Note that the room-temperature ML-estimated workfunction of InGaTeSe2 is 5.4 eV. LiO3H18N5 possesses an ML-estimated elastic modulus of 24.6 GPa. The tabulated ML-estimated Young's modulus E of Dy(Al2Ni)4 is 207 GPa. Note that the room-temperature ML-estimated bulk modulus of K2NaBi3O6 is 38.6 gigapascals.